ML estimates for possibly hypothetical materials (not first-principles results)

| Compound | Space group | Case | Theory | Remark | Result |
|---|---|---|---|---|---|
| non-crystalline (ZrO2)0.605(Ta2O5)0.235(HfO2)0.16 | - | - | ML-r2SCAN with HSE06's shift | a learned potential made the glass; this method failed a lab check | predicted Tauc band gap 4.8 eV |
| CuAu(101) on top of thortveitite-structured Y2Si2O7(111) | - | - | ML-r2SCAN+rVV10 | this method failed a lab check | work of separation (WoS) 0.8 J/m² |
| HgxZn1−xSe (x = 0.3125)/In0.8125Al0.1875As0.125P0.875 heterostructure, strained to In0.375Al0.625As (001) | - | - | ML-HSE06+SOC | this method failed a lab check | conduction band offset E_c(In0.8125Al0.1875As0.125P0.875) − E_c(Hg0.3125Zn0.6875Se) 0.5 eV |
| trirutile Ta2CoO6 | - | (100)-oriented surface | ML-DFT (r2SCAN) | - | surface energy per unit area 1.2 J/m² |
| In0.5Ga0.5P0.4375Sb0.5625/In0.625Ga0.375As0.9375Sb0.0625 heterostructure, strained to InAs (110) | - | - | ML-HSE06+SOC | this method failed a lab check | valence band offset E_v(In0.5Ga0.5P0.4375Sb0.5625) − E_v(In0.625Ga0.375As0.9375Sb0.0625) 0.2 eV |
| largely disordered Pd3Pb–a-ZrO2 interface | - | - | ML-DFT (r2SCAN) | a learned potential made the glass | rigid work of separation 0.8 J/m² |
| Rb4ZnTe3 | Cc | (010)-oriented surface | ML-DFT (r2SCAN) | - | surface energy per unit area 0.2 J/m² |
| Sc2US6 | P-3m1 | - | ML-DFT (r2SCAN) | - | bulk modulus K 29 GPa |
| SrScAsO | Pmc2_1 | Sc-on-As antisite defect (ScAs) | ML-r2SCAN with HSE06 band edges | further charges may be stable | trap level E_t − E_v (1+/0) 1.2 eV |
| Dy2Ni2Mg | R-3m | - | ML-r2SCAN+rVV10 | 4f levels left out | predicted VBM–CBM gap 0.0 eV |
| Na3Li8Ca2BiP4 | I2_12_12_1 | - | ML-r2SCAN+rVV10 | - | effective mass of holes 0.6 m_0 |
| Cu2NiSb12Os3 | Pmm2 | - | ML-DFT (r2SCAN) | - | predicted VBM–CBM gap 0.0 eV |
| Ta3InC | Cmcm | (010) surface | ML-DFT (r2SCAN) | - | workfunction 4.4 eV |
| Zr3Sc3Sn2As4P3 | P4/nmm | - | ML-r2SCAN+rVV10 | - | modulus of rigidity 58 GPa |
| ordered GaTa0.5Nb1.5O6 | C2/m | (10-1)-oriented surface, from the bulk band edges | ML-hybrid DFT (HSE06) | - | ionization potential (IP) 5.0 eV |
| Li10La4Au2S11 | Cm | neutral S-site vacancy (VS), S-rich | ML-DFT (r2SCAN) | - | defect formation enthalpy ΔH_f 3.7 eV |
| hexagonal SrCuAs(0001)/monoclinic TaON(100) | - | - | ML-r2SCAN+rVV10 with HSE06 band edges | - | valence band offset E_v(SrCuAs) − E_v(TaON) 3.0 eV |
| 6H-SiC(0001)–TaNi2 interface | - | - | ML-r2SCAN with HSE06 band edges | this method failed a lab check | electron injection barrier 1.2 eV |
| Sr3Pd4 | R-3 | (11-20)-oriented surface | ML-DFT (r2SCAN) | - | workfunction 2.7 eV |
| tetragonal BiOF(001)/B3 BeTe(110) | - | - | ML-r2SCAN+rVV10 with HSE06 band edges | - | valence band offset E_v(BiOF) − E_v(BeTe) -3.7 eV |
| NaBr (sodium bromide) | F-43m | (211)-oriented surface | ML-r2SCAN+rVV10 | - | surface energy per unit area 0.3 J/m² |
| Fm-3m Pt(111) on Pn-3m SiC2N4(110), fit 2 | - | - | ML-r2SCAN+rVV10 with HSE06 band edges | this method failed a lab check | electron injection barrier 3.5 eV |
| RbNaS | P2_1/m | (10-1)-oriented surface | ML-r2SCAN+rVV10 | - | ionization potential (IP) 3.4 eV |
| BL SbIrTe4 | - | - | ML-r2SCAN+rVV10 | this method failed a lab check | interlayer separation energy 0.45 J/m² |